# Estimates from a network trained on simulations for materials that may not exist

[ML-r²SCAN with HSE06 band edges] lanthanum indium oxide (LaInO₃) in #62, missing O atom, in the growth that favours it most (remark: further charges may be stable): formation energy with the Fermi level at midgap = 0.69 eV
[ML-DFT-r2SCAN] a-Ta₂O₅-SnO₂ (molar ratio 33.3:66.7) (remark: a learned potential made the glass): static dielectric constant = 16.1
[ML-r²SCAN+rVV10] a-SiO₂-La₂O₃-B₂O₃-ZrO₂ (molar ratio 53.1:19.7:16.3:10.9) (remark: a learned potential made the glass): formation energy per atom = -3.20 eV/atom
[ML-DFT-r2SCAN] Hf₄Cd₂O (hafnium cadmium oxide) in #12: bulk modulus = 125 GPa
[ML-r²SCAN with HSE06 band edges] titanium silicon carbide/InGaP₂(110) (remark: this method failed a lab check): ΦBn = 0.66 eV
[ML-r²SCAN+rVV10] Zr3Sc2TiAg2O12 in P31m: bulk modulus = 169 GPa
[ML-r²SCAN+rVV10] amorphous Si65B35 oxynitride with 37% N (remark: a learned potential made the glass): elastic modulus (E) = 99 GPa
[ML-DFT-r2SCAN] Ag₄Ru₄O₁₃ (silver ruthenium oxide) in #13: electron-phonon resistivity at 300 K = 128 micro-ohm cm
[ML-DFT-r2SCAN] Tl2Cu2Sn3Se7S6 in Cmcm: mh* = 1.59 m_0
[ML-DFT-r2SCAN] PbFCl-type calcium hydride bromide: shear modulus μ = 18.4 GPa
[ML-DFT-r2SCAN] MgHgSb₂ (magnesium mercury antimonide) in #14 (remark: without LO-TO splitting): ω_max(Γ) = 219 cm⁻¹
[ML-r²SCAN with HSE06 band edges] lanthanum monosulfide/β-Ga₂O₃(001) (remark: this method failed a lab check): ΦBn = -0.02 eV
[ML-r²SCAN with HSE06 band edges] PdH on c-BN(001) (remark: this method failed a lab check): ΦBn = 3.24 eV
[ML-r²SCAN+rVV10] lithium oxide (111)–iridium(001) interface (remark: this method failed a lab check): ideal work of separation (W_sep) = 1.17 J m⁻²
[ML-r²SCAN+U] Li₃Ca₃Cr₃Fe₂F₂₂ in #2: shear modulus μ = 30.9 GPa
[ML-r²SCAN with HSE06 band edges] CdZn₄Se₅ (cadmium zinc selenide) in #119, Ba replacing Se, in the growth that favours it most (remark: further charges may be stable): formation energy with the Fermi level at midgap = 2.90 eV